These calculated values have been blurred a little, so none is exact.

The value we adopt for the approximate HSE06 + SOC barrier height for holes going from Si$_{0.25}$Ge$_{0.75}$ to Si$_{0.53125}$Ge$_{0.46875}$ of Si0.25Ge0.75/Si0.53125Ge0.46875 on Si0.25Ge0.75(110) is about 0.4 eV.
Turning to a vacancy of O next to a vacancy of Zr in monoclinic ZrO2 (P21/c) (remark: the host may rearrange around v_O–v_Zr(0); the host may rearrange around v_Zr(0); v_Zr can rearrange into a lower defect), the approximate hybrid DFT (HSE06) binding energy E$_{b}$ for neutral pair from neutral constituents (energy released on pairing) amounts to about 6.39 eV.
Using approximate hybrid DFT (HSE06), we find that the binding energy E$_{b}$ for neutral pair from neutral constituents (energy released on pairing) for a defect pair of a Se monovacancy and a N-on-Se substitution in 2H-WSe$_{2}$ is 1.2 eV.
The approximate hybrid DFT (HSE06) data give the interface segregation energy with respect to a bulk-like site in GaAs for the Zn-for-Ga or Zn-for-In substitution at the heterointerface of In$_{0.25}$Ga$_{0.75}$As on (001)-oriented GaAs (1.56×10¹⁴ per cm²) as about -0.14 eV.
Going by approximate DFT (r2SCAN), the segregation energy per defect for a Σ11(113) grain boundary in Mo with its roomy atom taken out and its tight atom taken out should be about -3.1 eV.
Q: What is the approximate hybrid DFT (HSE06) barrier height for electrons going from In$_{0.5}$Ga$_{0.5}$P to In$_{0.5}$Al$_{0.5}$P for the interface of In$_{0.5}$Al$_{0.5}$P grown on (001) In$_{0.5}$Ga$_{0.5}$P? A: 0.17 eV.
If you need the Schottky barrier to the conduction band for the interface between ErAs and Ge(111) (remark: this method failed its lab check; 4f levels left out), approximate r2SCAN with HSE06 band edges gives -0.11 eV.
The approximate hybrid DFT (HSE06) prediction for the trap level E$_{t}$ − E$_{v}$ (6+/4+) of a C-on-O substitution in corundum (Al$_{2}$O$_{3}$) (remark: C_O(+6) may not be converged; C_O(+4) may not be converged) is about 1.0 eV.
